{"formula": "Ni6FeTa", "sg": "Fm-3m, #225", "xc": "ML-r2SCAN", "bulk modulus B0 [GPa]": 226}
{"formula": "Sn2ScBa2N2", "sg": "P21/m, #11", "case": "(100)-oriented surface", "xc": "ML-r2SCAN", "surface formation energy [J/m²]": 0.4}
{"formula": "Ca(111) [Fm-3m]/AlSb(111)A [F-43m] interface, fit 2", "xc": "ML-r2SCAN+rVV10", "remark": "this method failed a lab check", "W_sep [J/m²]": 1.7}
{"formula": "amorphous Ta85Nb15 oxide", "xc": "ML-r2SCAN with HSE06's shift", "remark": "a learned potential made the glass; this method failed a lab check", "predicted Eg (Tauc) [eV]": 4.5}
{"formula": "WIn6MgO12", "sg": "P-1, #2", "xc": "ML-r2SCAN+U", "bulk modulus B0 [GPa]": 165}
{"formula": "In3Ge2F", "sg": "P1, #1", "xc": "ML-r2SCAN", "ΔEf [eV/atom]": -0.5}
{"formula": "a-ZnO-Ta2O5-HfO2 (molar ratio 54.3:23.5:22.2)", "xc": "ML-r2SCAN with HSE06's shift", "remark": "a learned potential made the glass; this method failed a lab check", "predicted Eg (Tauc) [eV]": 4.7}
{"formula": "Bi3Ni3Hf6CaO24", "sg": "Pmm2, #25", "xc": "ML-r2SCAN+U+rVV10", "predicted Eg [eV]": 0.1}
{"formula": "amorphous Mg14Sb65Te21", "xc": "ML-r2SCAN with HSE06's shift", "remark": "a learned potential made the glass; this method failed a lab check", "predicted Eg (Tauc) [eV]": 0.4}
{"formula": "Ag4P2S7", "sg": "C2/c, #15", "case": "substitutional O impurity at the S site (O_S), in the growth that favours it most", "xc": "ML-r2SCAN with HSE06 band edges", "remark": "further charges may be stable", "midgap formation energy [eV]": 0.3}
{"formula": "CuPt4Sb3", "sg": "Cmcm, #63", "case": "(001)-oriented surface", "xc": "ML-r2SCAN+rVV10", "vacuum work function [eV]": 4.7}
{"formula": "V4FeMnO12", "sg": "R-3m, #166", "xc": "ML-r2SCAN+U", "remark": "without LO-TO splitting", "highest Γ-point phonon frequency [cm^-1]": 970}
{"formula": "ZrNi3 on 3C-SiC(001)", "xc": "ML-r2SCAN with HSE06 band edges", "remark": "this method failed a lab check", "electron barrier height [eV]": 0.6}
{"formula": "Ni7AgSi2", "sg": "I4/mmm, #139", "xc": "ML-r2SCAN", "Drude plasma frequency [eV]": 4.0}
{"formula": "LaRu2 on ZnO(0001)", "xc": "ML-r2SCAN with HSE06 band edges", "remark": "this method failed a lab check", "electron barrier height [eV]": -0.4}
{"formula": "Sc-doped Ni at 650 K", "xc": "ML-r2SCAN", "intergranular segregation free energy [eV]": -0.9}